Throughout this document, values are a machine-learned model's estimates of what the named functional would produce, not calculations or measurements. Some random noise has been added.

For reference, the estimated DFT-HSE06 E_b (energy released on pairing) for neutral defects for the complex formed by Cr incorporated on the Hf sublattice and N incorporated on the O sublattice in HfO2 (Pca2_1) is about 2.4 eV.
In the case of a Nb–Zn defect pair (Nb_i–Zn_Mo) in 2H-MoS2 (P6_3/mmc), the binding energy of the complex for neutral pair from neutral constituents (energy cost of separating the pair) from estimated DFT-HSE06 is 2.03 eV.
Modelling H on O's site next to Zr on Sn's site in alpha-SnO (P4/nmm) with estimated DFT-HSE06, one finds that the complex binding energy (positive = bound) for neutral pair from neutral constituents is -0.4 eV.
Applied to a complex of the aluminum vacancy and tin substituting for aluminum in θ-alumina, estimated DFT-HSE06 gives the complex binding energy (positive = bound) for neutral defects as 5.6 eV.
In this work, the binding energy (positive if they attract) (between neutral defects) for Pt on Ga's site next to Ti on Ga's site in zinc-blende GaAs (F-43m) at the estimated DFT-HSE06 level is 0.64 eV.
For a system consisting of a complex of Se replacing N and Pd at an interstitial site in β-silicon nitride, the estimated DFT-HSE06 E_b (neutral pair from neutral constituents, positive if bound) is 0.8 eV.
Density functional theory with estimated DFT-HSE06 puts the binding energy E_b for neutral pair from neutral constituents (energy released on pairing) for the As_O-Zr_i complex in m-hafnium(IV) oxide at 4.3 eV.
Based on estimated DFT-HSE06, the complex binding energy (sum of the two neutral formation energies minus that of the neutral pair) for a single titanium adatom in the first coordination shell of the molybdenum-on-W substitution in tungsten diselenide monolayer is estimated at about 1.6 eV.
Next is As on Si's site next to interstitial Zr in α-quartz SiO2 (P3221), where estimated DFT-HSE06 puts the binding energy (> 0 is attractive) for neutral defects at about 4.5 eV.
The estimated DFT-HSE06 value of the binding energy for neutral defects (isolated defects minus complex) for an Ag-for-W substitution next to a Sb-for-S substitution in 2H-tungsten(IV) sulfide is 0.65 eV.
The entry for a vacancy of C next to Mn on C's site in C (Fd-3m) records the estimated DFT-HSE06 binding energy for neutral pair from neutral constituents (isolated defects minus complex) as 4.89 eV.
